# Predictions of a model fitted to DFT for possibly hypothetical materials

[ML-DD-RSH-CAM with spin-orbit coupling] Nb₂O₉V₄ (P3̄c1): predicted energy gap = 1.72 eV
[ML-HSE06] GaLa₃MnSe₇ (P6₃): predicted energy gap = 2.58 eV
[ML-HSE06] Ga₃MgPd₄ (R3̄m): predicted energy gap = 0.00 eV
[ML-HSE06] F₅NaO₄W₂ (P1): predicted energy gap = 4.50 eV
[ML-HSE06] F₂I₉Na₃PbTl₆ (R3̄): predicted energy gap = 3.22 eV
[ML-HSE06] BaMgRbScSe₄ (P1̄): predicted energy gap = 2.96 eV
[ML-GW (G0W0@r²SCAN)] Mg₂S₃Se₂Tl₂ (P3̄m1): predicted energy gap = 1.49 eV
[ML-DD-r²SCANH] Cu₄O₄Zr (P2/c): predicted energy gap = 2.15 eV
[ML-HSE06] RbCuGeC3 (P4212): predicted energy gap = 2.37 eV
[ML-HSE06] CoRhSi₂Sr (I4̄m2): predicted energy gap = 0.00 eV
[ML-HSE06] Co₄GaLiO₈ (F4̄3m): predicted energy gap = 3.89 eV
[ML-HSE06] Sr2ZnP2 (Cmc21): predicted energy gap = 1.37 eV
[ML-HSE06] C26H30Cu2Nb4O10 (P-1): predicted energy gap = 3.07 eV
[ML-HSE06] Cr₂Ga₃Mg₄Se₁₆Zn₃ (P1): predicted energy gap = 0.49 eV
[ML-HSE06] ordered K₀.₅Rb₀.₅MgPO₄ (C2): predicted energy gap = 6.45 eV
[ML-HSE06] BiCoO₆Pt (P3̄1c): predicted energy gap = 0.04 eV
[ML-HSE06] SrCaCo(PO4)2 (P-1): predicted energy gap = 4.84 eV
[ML-HSE06+D3] GeMg₂Se₂Te₂Zn (C2): predicted energy gap = 1.65 eV
[ML-HSE06] K3InAs2 (Ibam): predicted energy gap = 1.16 eV
[ML-HSE06] CeICl3 (Immm): predicted energy gap = 1.39 eV
[ML-HSE06] CeCu₄Sn₃ (Cmmm): predicted energy gap = 0.00 eV
[ML-HSE06] Li₄Pr₂S₇Zr (I4̄) (remark: 4f levels left out): predicted energy gap = 2.65 eV
[ML-HSE06] Al₂Pd₉Sr (I4₁/amd): predicted energy gap = 0.00 eV
[ML-HSE06] PuTePt2O8 (P1): predicted energy gap = 1.46 eV